ML estimates for possibly hypothetical materials (not simulated directly):

Formula  Symmetry  Case  Method  Result
Cr2PdTe4  Fd-3m, cubic  Cr–Pd exchange defect, charge: 0  ML-r2SCAN+rVV10  formation energy of a close antisite pair 0.14 eV
cubic MgSe2 (110)/scheelite CaWO4 (001) interface  -  -  ML-r2SCAN+rVV10 with HSE06 band edges  valence-band edge of MgSe2 above that of CaWO4 3.44 eV
R-3 MgPSe3(0001) on F-43m NbFeSb(110)  -  -  ML-r2SCAN+rVV10 with HSE06 band edges  valence-band edge of MgPSe3 above that of NbFeSb -1.08 eV
Pb5Zr2Ti3O15  Cm  -  ML-r2SCAN  clamped-ion dielectric permittivity ε(∞) 6.06